Approximate values from a learned model for materials that may not exist (not calculations)

1. FeGe4Pd2Pt2Au3 (P-4m2): ML-r2SCAN meta-GGA estimated electronic band gap 0.00 eV
2. Zr4AlZnNi3 (P-62m), (30-31) surface plane: ML-r2SCAN meta-GGA work function φ 3.88 eV
3. MoC glass (atomic ratio Mo:C = 63:37, ρ = 2.617 g/cm³): ML-r²SCAN+rVV10 (remark: a learned potential made the glass) Young's modulus of elasticity 305 GPa
4. Sr6P3O2 (I4/mmm), neutral strontium vacancy, Sr-rich: ML-r²SCAN+U formation enthalpy 3.95 eV
5. Pb15SiO17 (I4mm): ML-r2SCAN meta-GGA shear modulus μ 17.9 GPa
6. rock salt-structured SrO(110) with a CuAu(101) overlayer: ML-r²SCAN+rVV10 with HSE06 band edges barrier height Φ_Bn 2.11 eV
7. V3MoRh2O9 (C2/c): ML-r²SCAN+D4 (remark: without LO-TO splitting) ω_max(Γ) 685 cm^-1
8. SrCaTa4O12 (Ama2), (010) surface plane, from the bulk band edges: ML-HSE06 hybrid DFT IP 7.43 eV
9. NiGe contact to Ga2AsP(001): ML-r2SCAN meta-GGA interface energy 1.15 J/m^2
10. cubic BaF2(110) covered by trigonal ZrTe2(0001): ML-r²SCAN+rVV10 with HSE06 band edges (remark: this method failed a lab check) barrier height Φ_Bn 5.22 eV
11. Li3SbS4 (Pmn21): ML-r2SCAN meta-GGA valence-band hole effective mass 1.98 m_0
12. film of cubic InSb(110) on tetragonal SnF4(001): ML-r²SCAN+rVV10 (remark: this method failed a lab check) W_sep 0.38 J/m^2
13. CaGa2O4 (P21/m), calcium vacancy hopping, ion charge: 2, path: the easiest: ML-HSE06 on a learned potential's paths migration energy 1.16 eV
14. VRh2 (Cmcm): ML-r2SCAN meta-GGA E_form -0.40 eV/atom
15. K4PbO4 (P63/m): ML-r2SCAN meta-GGA shear modulus μ 14.4 GPa
16. KBaHgAs (F-43m): ML-r²SCAN+rVV10 CBM effective mass 0.28 m_0
17. film of tetragonal Hf5Te4(100) on TaN(10-10) [P-62m]: ML-r²SCAN+rVV10 (remark: this method failed a lab check) W_sep 2.17 J/m^2
18. GeTeS glass (atomic ratio Ge:Te:S = 31:37:32): ML-r2SCAN meta-GGA (remark: a learned potential made the glass) DC dielectric constant 14.4
19. NbAsO4 (P-1), (102) surface, from the bulk band edges: ML-r²SCAN+U IP 7.40 eV
20. Zr3CoP3Rh2 (Cmcm): ML-r2SCAN meta-GGA unscreened plasma frequency ω_p from the r²SCAN functional 2.51 eV
21. Ra2CoO4 (I4/mmm): ML-r2SCAN meta-GGA shear modulus μ 39.2 GPa
22. orthorhombic SrBi2Ta2O9(110) covered by rock-salt NdTe(100): ML-r²SCAN+rVV10 with HSE06 band edges (remark: this method failed a lab check; 4f levels left out) barrier height Φ_Bn -0.02 eV
23. CsZn4(BO3)3 (P2/c): ML-r2SCAN meta-GGA E_form -2.12 eV/atom
24. RbAg2InCl6 (Pmmm): ML-r²SCAN+rVV10 valence-band hole effective mass 1.42 m_0
25. Tb2SbN (P4/nmm), (112) surface plane: ML-r²SCAN+rVV10 γ_surf 1.13 J/m^2
26. CaMg2Pd2ClF9 (I4/mcm), (101) surface plane, from the bulk band edges: ML-r2SCAN meta-GGA IP 6.74 eV
27. BaAl4InGa3I18 (P1): ML-HSE06 hybrid DFT estimated electronic band gap 3.52 eV
28. Si–Zr–O glass (22.7 at.% Si, 10.7 at.% Zr and 66.7 at.% O): ML-r²SCAN+rVV10 (remark: a learned potential made the glass) dens. 3.11 g/cm³
29. Na4OsN3 (Cc), temp. 300 K: ML-r2SCAN meta-GGA lattice thermal conductivity κ_pure of isotopically pure material 1.72 W/mK
30. La4Y11S22 (C2/m): ML-r2SCAN meta-GGA resistivity ρ at 300 K 110 μΩ cm
31. FePt6Cu2 (P42/mnm), (110) surface plane: ML-RPBE O adsorption energy (RPBE) 0.95 eV
32. junction between Ge and AlAs0.4375P0.4375Sb0.125 on GaAs(001): ML-HSE06 + SOC (remark: this method failed a lab check) valence band offset ΔE_v (positive if lower in AlAs0.4375P0.4375Sb0.125) 1.11 eV